Rough figures, taken from calculations and perturbed at random.

What does approximate r2SCAN (Ansatz, on VASP's structure) give for the change in n-type Schottky barrier height of substitutional B on Si site 1 of plane 2, with 4 Si nearest neighbors, in sample 14 of an amorphous Ti0.50Si0.50 contact to Si? about -0.04 eV.
The entry for the β-AlGaO3/β-AlxIn1−xGaO3 (x = 0.5) heterojunction, strained to β-Ga2O3 (001) records the approximate dielectric-dependent hybrid + SOC conduction band lineup (β-Al0.5In0.5GaO3 measured from β-AlGaO3) as about -0.94 eV.
In the case of rhombohedral GeTe(11-20) on InGaAs2(100) [zincblende (110)], the work of separation per unit area from approximate r2SCAN+rVV10 is 0.76 J/m².
Density functional theory with approximate r2SCAN+rVV10 with HSE06 band edges puts the electron barrier height for Al-ended LiAlO2(101) covered by CoAl(110) at 2.6 eV.
Evaluating the impurity energy in bulk Si0.5Ge0.5 relative to bulk silicon for Si0.5Ge0.5 on (111) Si with Ga substitution for either Ge or Si at the interface (incorporated dose: 1.95x10^14 at/cm2) (remark: the alloy is an ordered stand-in) with approximate r2SCAN meta-GGA gives -0.2 eV.
In the case of Ag in contact with AlGaSb2(001) (remark: this method failed a lab check: a barrier's change between two contacts on one III–V crystal; this method failed a lab check: a barrier's change between two nitrides or other such compounds on Si or Ge), the hole barrier height from approximate r2SCAN with HSE06 band edges is 0.50 eV.
